Estimated by a model fitted to DFT

With ML-predicted r2SCAN+rVV10, we obtain for NiSb(0001) (P6_3/mmc) on LiPd(10-10) (P-6m2) a work of separation W_sep of 2.99 J/m².
Calculations on Sr(001) on Mo-ended Mo3Si(110) with ML-predicted r2SCAN+rVV10 (remark: this method has passed no lab check, and failed one on pairs that react) yield a work of separation W_sep of 2.28 J/m².
Calculations on LaCu2(10-11) (P6/mmm) on CaS(100) (Fm-3m) with ML-predicted r2SCAN+rVV10 (remark: this method failed a lab check: work of separation) yield a work of separation W_sep of 0.93 J/m².
Calculations on TiSi2(001) (Fddd) on RuAl2(001) (Fddd) with ML-predicted r2SCAN+rVV10 (remark: this method failed a lab check: work of separation) yield a work of separation W_sep of 3.89 J/m².